ML-r2SCAN gives Ta<sub>13</sub>Si<sub>2</sub>As<sub>7</sub> (I4/mcm, no. 140) a sound velocity v<sub>T</sub> (shear mode) of 2.67 km/s.

ML-r2SCAN+rVV10 predicts that Sc<sub>2</sub>IrC (Immm, no. 71) has a sound velocity v<sub>T</sub> (shear mode) of 3.07 km/s.

ML-r2SCAN+rVV10 gives HfPdO3 (R-3) a sound velocity v<sub>T</sub> (shear mode) of 2.33 km/s.

ML-r2SCAN gives Sc5Rh4Ag (P4/mmm) a sound velocity v<sub>T</sub> (shear mode) of 2.77 km/s.